Values estimated by a neural network for materials that may not exist (not simulated directly):

Compound; Space group; Method; Double refraction for 589 nm light
orthorhombic Sr2BiRuO6; P2_12_12_1; ML-r2SCAN shifted to the HSE06 gap; 0.23
monoclinic RbSrCd2As2N3; C2/m; ML-r2SCAN shifted to the HSE06 gap; 0.6
monoclinic Ca8Pd2Ru2O13; C2/m; ML-r2SCAN+U shifted to the HSE06 gap; 0.9
monoclinic CsHgVBr6; C2; ML-r2SCAN+U+rVV10 shifted to the HSE06 gap; 0.10
monoclinic BOBr; P2_1; ML-r2SCAN+rVV10 shifted to the HSE06 gap; 0.20
triclinic Cd11H18N4O2S2; P-1; ML-r2SCAN+rVV10 shifted to the HSE06 gap; 0.12
Bi14O16(SeO4)5; C2; ML-r2SCAN shifted to the HSE06 gap; 0.06
monoclinic NaGaTeO5; C2/c; ML-r2SCAN shifted to the HSE06 gap; 0.03
monoclinic Pb2P2O5; P2_1/c; ML-r2SCAN shifted to the HSE06 gap; 0.05
InTlBr4; Pnna; ML-r2SCAN+rVV10 shifted to the HSE06 gap; 0.03
trigonal Na4Te3Rh3I12Br7; P-31c; ML-r2SCAN+rVV10 shifted to the HSE06 gap; 0.3
C15H11Br2O3Zn; C2/c; ML-r2SCAN+rVV10 shifted to the HSE06 gap; 0.4
tetragonal CsLiZnO2; I-4m2; ML-r2SCAN+rVV10 shifted to the HSE06 gap; 0.04
hexagonal Fr3Cr2F9; P6_3/mmc; ML-r2SCAN+U shifted to the HSE06 gap; 0.011
monoclinic KRbSnTeSeS; C2/m; ML-r2SCAN+rVV10 shifted to the HSE06 gap; 0.4
orthorhombic BaAuBiSe3; Cmcm; ML-r2SCAN+rVV10 shifted to the HSE06 gap; 0.4
tetragonal Cs2UCl2Br4; I4/mmm; ML-r2SCAN+U shifted to the HSE06 gap; 0.023
rhombohedral Ag3NbSe3S; R3m; ML-r2SCAN+rVV10 shifted to the HSE06 gap; 0.03
cubic Cs2AgScI6; Fm-3m; ML-r2SCAN+rVV10 shifted to the HSE06 gap; 0.008
tetragonal YI3; I422; ML-r2SCAN shifted to the HSE06 gap with spin–orbit coupling; 0.04
orthorhombic Ag4O2N2S; Pna2_1; ML-r2SCAN shifted to the HSE06 gap; 0.15
Cs2CeBr2Cl4; I4/mmm; ML-r2SCAN+rVV10 shifted to the HSE06 gap; 0.07
orthorhombic Y2Pd2O5; Pna2_1; ML-r2SCAN shifted to the HSE06 gap; 0.21
orthorhombic Sr2ZnP2; Cmc2_1; ML-r2SCAN+rVV10 shifted to the HSE06 gap; 0.15